* Ta$_{13.4}$Si$_{8.2}$Ti$_{4.9}$Nb$_{4}$O$_{69.6}$ glass: ML-r2SCAN+rVV10 (remark: a learned potential made the glass) volumetric mass density 5.17 g/cm3
* Ba$_{2}$RhIr$_{3}$Sb$_{4}$ (P$\bar{4}$m2, no. 115): ML-DFT (r2SCAN) formation enthalpy -0.64 eV/atom
* ordered Ga$_{0.75}$Al$_{0.25}$N (Cm, no. 8), N self-interstitial ($\mathrm{N_{i}}$): ML-hybrid DFT (HSE06) (remark: further charges may be stable) charge-state transition level (0/−) referenced to the VBM 2.61 eV
* SrPd$_{3}$P (P3$_{2}$, no. 145): ML-DFT (r2SCAN) formation enthalpy -0.80 eV/atom
* amorphous Ho0.9Ge0.1O1.55 on InP: ML-r2SCAN with hybrid band edges (remark: a learned potential made the glass; this method failed a lab check; 4f levels left out) conduction-edge offset (insulator relative to the semiconductor) 2.27 eV
* MgGeAs$_{2}$(001)/Ti$_{3}$Al(0001): ML-r2SCAN+rVV10 (remark: this method failed a lab check) work of separation 2.94 J m-2
* Mg$_{3}$Si$_{5}$ (Fdd2, no. 43): ML-DFT (r2SCAN) unscreened plasma frequency 3.55 eV
* Ba3Ta2Se9 (P21/c): ML-r2SCAN+rVV10 conduction-band effective mass 1.30 m0
* fcc Al, dilute-limit P incorporation: ML-DFT (r2SCAN) enthalpy of solution from the pure element 0.69 eV
* Ra$_{6}$BiSe$_{4}$ (I4$_{1}$/a, no. 88): ML-r2SCAN+rVV10 bulk modulus B$_{0}$ 28.1 GPa
* PbAl2O4 (Ama2), (120) surface, from the bulk band edges: ML-hybrid DFT (HSE06) VBM depth below vacuum 7.60 eV
* Fm-3m Ag(100) on I-42m Ag2BaGeS4(001): ML-r2SCAN+rVV10 with HSE06 band edges (remark: this method failed a lab check) n-type Schottky barrier 0.63 eV
* BaCO$_{3}$(001)/Ge(110) stack: ML-r2SCAN+rVV10 with HSE06 band edges valence band offset E$_{v}$(film) − E$_{v}$(substrate) -2.64 eV
* AgAlBeSiS$_{4}$ (Pc, no. 7): ML-DFT (r2SCAN) (remark: without LO-TO splitting) top zone-centre optical mode 589 1/cm
* (1 2 1) GdLaO$_{3}$ surface (Pnma, no. 62): ML-r2SCAN+U+rVV10 VBM depth below vacuum 5.60 eV
* a-HfSiO$_{4}$ covered by crystalline Ti$_{3}$HfC$_{4}$: ML-DFT (r2SCAN) (remark: a learned potential made the glass) unrelaxed W$_{ad}$ 1.15 J m-2
* amorphous Ge18Sb8Te46S28: ML-r2SCAN+D3 (remark: a learned potential made the glass) formation energy -0.07 eV/atom
* La6Sc6Ga12Rh14Au3 (P-42m): ML-DFT (r2SCAN) bulk modulus B$_{0}$ 114 GPa
* CaMoO$_{4}$(001) (scheelite type)–Ce(001) interface: ML-r2SCAN+rVV10 with HSE06 band edges n-type Schottky barrier 0.42 eV
* SrNb$_{2}$O$_{6}$ (Pnma, no. 62), Sr interstitial migration, ion charge: 2, path: the easiest: ML-HSE06 on a learned potential's paths migration energy ΔE$_{m}$ 3.33 eV
* (0 1 0) BaV(BO$_{3}$)$_{2}$ surface (Cmc2$_{1}$, no. 36), from the bulk band edges: ML-hybrid DFT (HSE06) VBM depth below vacuum 5.95 eV
* (1 3 $\bar{3}$) SrFeO$_{2}$Cl surface (C2/m, no. 12): ML-r2SCAN+U γ$_{surf}$ 0.52 J m-2
* HfGe53 (Imma), (100) surface, from the bulk band edges: ML-hybrid DFT (HSE06) VBM depth below vacuum 4.85 eV
* Si$_{20.1}$Zr$_{6.8}$B$_{4.8}$Ti$_{2.4}$O$_{65.9}$ glass: ML-r2SCAN with HSE06's shift (remark: a learned potential made the glass; this method failed a lab check) predicted optical band gap E$_{g}$ from the Tauc plot 5.06 eV